ML-r2SCAN meta-GGA gives orthorhombic BaAgGa2 [Cmcm] an elastic constant (C33) of 77 GPa.
ML-r²SCAN+rVV10 gives orthorhombic Y3SbTe2 [Immm] an elastic constant (C33) of 120 GPa.
ML-r2SCAN meta-GGA predicts that rhombohedral La3Lu3Al3Ni26Sn2 [R32] has an elastic constant (C33) of 238 GPa.
ML-r2SCAN meta-GGA predicts that LiMn2In [P63/mmc] has an elastic constant (C33) of 126 GPa.
ML-r2SCAN meta-GGA gives rhombohedral SmMg2Zn2Ga2 [R-3m] an elastic constant (C33) of 119 GPa.
ML-r²SCAN+U gives Mn3Ge3O10 [Pbca] an elastic constant (C33) of 186 GPa.
ML-r2SCAN meta-GGA predicts that orthorhombic Ta3V2W3 [Immm] has an elastic constant (C33) of 355 GPa.
ML-r2SCAN meta-GGA predicts that tetragonal LaNiAgSbIr [P4/nmm] has an elastic constant (C33) of 171 GPa.
ML-r2SCAN meta-GGA gives tetragonal Mg3Ag7Zn2 [I4/mmm] an elastic constant (C33) of 98 GPa.
ML-r2SCAN meta-GGA predicts that orthorhombic NiRu5Bi6 [Immm] has an elastic constant (C33) of 219 GPa.
ML-r2SCAN meta-GGA gives orthorhombic ZrIrAl3 [Pnma] an elastic constant (C33) of 214 GPa.
ML-r2SCAN meta-GGA gives tetragonal ordered SrIr2Ge1.5Si0.5 [P-4m2] an elastic constant (C33) of 201 GPa.